Source of all values: a machine-learned model estimating the named method's output, not calculations or measurements. Some random noise has been added.

What does ML-predicted HSE06 give for the binding energy (separated minus paired, all defects neutral) of a pair of adjacent defects in SiGe, ordered as zinc blende (the real alloy is random) comprising B at a site normally held by Si and an extra Zr atom between lattice sites? 1.8 eV.
Next is In at a site normally held by Ge paired with La on a host lattice site at nearest-neighbour distance in germanium (remark: all defects neutral), where ML-predicted HSE06 puts the defect-pair binding energy at 0.64 eV.
For an extra B atom between lattice sites bound to the vacancy-centred Te3V cluster in silicon (remark: all defects neutral), the incremental interstitial binding energy expected from ML-predicted HSE06 is 1.6 eV.
Our ML-predicted HSE06 estimate of the defect-defect binding energy for one F atom in an interstitial position directly beside an extra S atom between lattice sites in SiGe, ordered as zinc blende (the real alloy is random) (remark: all defects neutral) is about 1.08 eV.
At the ML-predicted HSE06 level, the vacancy-dopant cluster binding energy (amount by which the neutral cluster lies below all its isolated neutral parts) for a monovacancy with one Ge and one As substituted in its first shell in silicon is about 2.16 eV.
For a complex of one Cr atom in place of a host Si atom and the Ni_i defect at nearest-neighbour separation in SiGe, the pair stabilization energy (energy saved by combining two neutral defects into a neutral complex) expected from ML-predicted HSE06 is 1.8 eV.
Method: ML-predicted HSE06; property: attachment energy (one extra neutral interstitial joining a neutral cluster, positive if bound); structure: the complex formed when an extra Cr atom between lattice sites joins the CV cluster in germanium; value: about 4.3 eV.
According to ML-predicted HSE06, the pair binding energy (neutral charge states, negative if unbound) for the Co-on-Ge substitution next to one Te atom in place of a host Ge atom in germanium equals 2.2 eV.
The neutral-interstitial binding energy for Si containing an interstitial H atom attached to a vacant site bordered by three Ge in substitutional positions, according to ML-predicted HSE06, is 2.75 eV.
ML-predicted HSE06 predicts the pair stabilization energy (energy saved by combining two neutral defects into a neutral complex) for a complex of Li at an interstitial site and the Al_i defect at nearest-neighbour separation in SiGe (F-43m) to be about 0.5 eV.
The ML-predicted HSE06 result for the neutral complex binding energy of an extra Nb atom between lattice sites directly beside B substituting for Ge in SiGe, ordered as zinc blende (the real alloy is random) is about 1.3 eV.
Estimated binding energy (neutral pair relative to its separate neutral parts, positive if bound) for the Re-on-Si substitution in the first coordination shell of the Zn_Si substitutional defect in SiGe, ordered as zinc blende (the real alloy is random) (ML-predicted HSE06): 0.3 eV.
The predicted complex binding energy (sum of the two neutral formation energies minus that of the neutral pair) for the nearest-neighbour configuration of Nb at a site normally held by Si and P substituting for Si in SiGe, ordered as zinc blende (the real alloy is random), using ML-predicted HSE06, is 0.5 eV.
Q: What is the ML-predicted HSE06 association energy (energy released on pairing, with all species neutral) for a pair of adjacent defects in Si comprising one Se atom in place of a host Si atom and a single Zn interstitial? A: 1.28 eV.
For the S interstitial held at the GaV cluster in Ge (Fd-3m) (remark: all defects neutral), we find the ML-predicted HSE06 stepwise interstitial binding energy to be about 4.02 eV.
Evaluating the interstitial-to-cluster binding energy for a single B interstitial attached to a monovacancy with four Se substituted in its first shell in germanium (remark: all defects neutral) with ML-predicted HSE06 gives 1.53 eV.
Question: For substitutional P on the Si site adjacent to a single P atom replacing Si in SiGe, what is the defect-pair binding energy (all species neutral, positive for attraction) in ML-predicted HSE06? Answer: 0.74 eV.
